{"compound": "Pb(111)/WSi-ended W5Si3(110)", "method": "ML-r2SCAN+rVV10", "remark": "this method failed a lab check", "θ_c [°]": 0}
{"compound": "Ta(110) on ZrC(001) (rock salt structure)", "method": "ML-r2SCAN+rVV10", "remark": "this method failed a lab check", "θ_c [°]": 78}